orthorhombic SrSc16Cu3AgS27 in Pmmm by ML-DFT (r2SCAN) → predicted band gap 0.95 eV
cubic Co20OsPd3Pt8 in P-43m by ML-DFT (r2SCAN) → predicted band gap 0.00 eV
monoclinic La2Ir3Ge4 in P21/c by ML-DFT (r2SCAN) → predicted band gap 0.00 eV
hexagonal Pt5Al in P-62m by ML-DFT (r2SCAN) → predicted band gap 0.00 eV
Ta2Mn3Ir in R-3m by ML-DFT (r2SCAN) → predicted band gap 0.00 eV
tetragonal Ir3PdSi2 in P-4m2 by ML-DFT (r2SCAN) → predicted band gap 0.00 eV
monoclinic K3PaSiGeO8 in Cc by ML-r²SCAN+U → predicted band gap 3.75 eV
orthorhombic ThTcGaH2 in Cmcm by ML-DFT (PBEsol) → predicted band gap 0.00 eV